Surrogate-model predictions

compound  method  remark  work of separation W$_{sep}$ [J m-2]
I-4 Ni3P(110) on Immm CsS(101)  ML-r2SCAN+rVV10  this method failed a lab check: work of separation  0.8
Ti$_3$O(0001) on a Ba$_5$Sb$_4$(201) substrate  ML-r2SCAN+rVV10  this method failed a lab check: work of separation  1.91
Fm-3m TbTe(100) on Fm-3m SnF3(100)  ML-r2SCAN+rVV10  this method failed a lab check: work of separation  1.73
TaSb$_2$(10$\bar{1}$) on a Ti$_2$N(111) substrate  ML-r2SCAN+rVV10  -  2.7
NbSe₃(001)/K₂PtCl₄(001)  ML-r2SCAN+rVV10  this method failed a lab check: work of separation  0.2
Hf(0001) on AlF3(10−10) (rhombohedral trifluoride structure)  ML-r2SCAN+rVV10  this method failed a lab check: a work of adhesion's change between two substrates  1.71
PdTe$_2$(0001) on a TiSi(210) substrate  ML-r2SCAN+rVV10  -  1.31
ZrTe(10$\bar{1}$1) on a Hf$_5$Te$_4$(110) substrate  ML-r2SCAN+rVV10  -  1.56
TaNi$_3$(100) on an YGe(010) substrate  ML-r2SCAN+rVV10  -  3.3
Rh$_2$P(100) on a Mo$_2$N(101) substrate  ML-r2SCAN+rVV10  -  5.29
TaP(001) on a hexagonal MoS$_2$(0001) substrate  ML-r2SCAN+rVV10  this method failed a lab check: work of separation  2.2
P213 CoSi(100) on I4/mmm VNi3(001)  ML-r2SCAN+rVV10  -  4.49
F-43m AlP(111)B on F-43m BN(110)  ML-r2SCAN+rVV10  -  0.32
I4/mcm Zr2Ni(101) on P63/mmc La(0001)  ML-r2SCAN+rVV10  -  2.47
P-6m2 NbN(10-10) on P-3m1 Sb2Te(0001)  ML-r2SCAN+rVV10  -  0.46
NbSe$_2$(0001) on a Nb$_2$O$_5$(001) substrate  ML-r2SCAN+rVV10  this method failed a lab check: work of separation  0.22